These calculated values have been blurred a little, so none is exact

| Crystal | Case | Method | Complex binding energy, N_O(+1) + N_O(+2) → N_O–N_O(+3) [eV] |
|---|---|---|---|
| polar orthorhombic HfO2 | N_O-N_O pair | approximate HSE06 | 3.38 |